Surrogate-model predictions for materials that may not exist.

Q: What does ML-r2SCAN meta-GGA give for non-crystalline strontium boron oxynitride (Sr0.58B0.42O0.58N0.42) (remark: a learned potential made the glass)?
A: The static relative permittivity is 11.

Task: estimate the ML-r2SCAN meta-GGA result for non-crystalline silicon boron lanthanum oxynitride (Si0.7B0.26La0.04O1.439N0.274) (remark: a learned potential made the glass).
Answer: static relative permittivity 4.9

Task: estimate the ML-r2SCAN meta-GGA result for amorphous Fe65Si35 oxide (remark: a learned potential made the glass).
Answer: static relative permittivity 9

Task: estimate the ML-r2SCAN meta-GGA result for amorphous Sb83Te17 oxide (remark: a learned potential made the glass).
Answer: static relative permittivity 17

Q: What does ML-r2SCAN meta-GGA give for non-crystalline Zr0.53W0.47O2.47 (remark: a learned potential made the glass)?
A: The static relative permittivity is 15.

Q: What does ML-r2SCAN meta-GGA give for amorphous Hf68Al23Y9 oxynitride with 44% N (remark: a learned potential made the glass)?
A: The static relative permittivity is 21.

Q: What does ML-r2SCAN meta-GGA give for non-crystalline phosphorus boron oxynitride (P0.66B0.34O0.534N1.084) (remark: a learned potential made the glass)?
A: The static relative permittivity is 6.7.

Q: What does ML-r2SCAN meta-GGA give for non-crystalline boron yttrium silicon oxynitride (B0.41Y0.33Si0.26O1.185N0.296) (remark: a learned potential made the glass)?
A: The static relative permittivity is 10.

Task: estimate the ML-r2SCAN meta-GGA result for non-crystalline silicon boron oxynitride (Si0.71B0.29O0.986N0.579) (remark: a learned potential made the glass).
Answer: static relative permittivity 4.9

Task: estimate the ML-r2SCAN meta-GGA result for amorphous Sn50Mg40In10 oxide (remark: a learned potential made the glass).
Answer: static relative permittivity 14

Q: What does ML-r2SCAN meta-GGA give for non-crystalline Zn0.37Nb0.33Sn0.3O1.79 (remark: a learned potential made the glass)?
A: The static relative permittivity is 17.

Task: estimate the ML-r2SCAN meta-GGA result for non-crystalline Ba0.6La0.4O1.2 (remark: a learned potential made the glass).
Answer: static relative permittivity 20

Task: estimate the ML-r2SCAN meta-GGA result for non-crystalline Ta0.7Zr0.2Nb0.1O2.4 (remark: a learned potential made the glass).
Answer: static relative permittivity 20

Task: estimate the ML-r2SCAN meta-GGA result for amorphous Hf70Ti15Zr15 oxide (remark: a learned potential made the glass).
Answer: static relative permittivity 21

Q: What does ML-r2SCAN meta-GGA give for non-crystalline SiGeOx (Si:Ge = 59:41) (remark: a learned potential made the glass)?
A: The static relative permittivity is 4.4.

Task: estimate the ML-r2SCAN meta-GGA result for non-crystalline Hf0.76La0.17Si0.07Ox (remark: a learned potential made the glass).
Answer: static relative permittivity 19

Q: What does ML-r2SCAN meta-GGA give for non-crystalline Al0.56Hf0.32Si0.12O1.72 (remark: a learned potential made the glass)?
A: The static relative permittivity is 11.

Task: estimate the ML-r2SCAN meta-GGA result for non-crystalline Al0.57Zn0.25Mg0.18O1.28 (remark: a learned potential made the glass).
Answer: static relative permittivity 9

Task: estimate the ML-r2SCAN meta-GGA result for non-crystalline Ta0.43Si0.37Zr0.2O2.21 (remark: a learned potential made the glass).
Answer: static relative permittivity 11

Q: What does ML-r2SCAN meta-GGA give for non-crystalline Al0.77N0.12H0.11 (2.346 g/cc) (remark: a learned potential made the glass)?
A: The static relative permittivity is 15.

Q: What does ML-r2SCAN meta-GGA give for non-crystalline La0.47Ti0.34Nb0.19O1.86 (remark: a learned potential made the glass)?
A: The static relative permittivity is 24.

Q: What does ML-r2SCAN meta-GGA give for non-crystalline Al0.39La0.35Ti0.26O1.63 (remark: a learned potential made the glass)?
A: The static relative permittivity is 18.

Q: What does ML-r2SCAN meta-GGA give for amorphous Cu9Si7S84 (remark: a learned potential made the glass)?
A: The static relative permittivity is 6.1.

Q: What does ML-r2SCAN meta-GGA give for non-crystalline B0.51S0.49 (remark: a learned potential made the glass)?
A: The static relative permittivity is 8.